| compound | space group | case | theory | result |
|---|---|---|---|---|
| Zn2CuNi2Pd | I4mm, #107 | (112)-oriented surface | ML-RPBE | DFT (RPBE) adsorption energy for O* 0.4 eV |
| Li3N | P63/mmc, #194 | - | ML-r2SCAN meta-GGA | conduction-band effective mass 0.4 m₀ |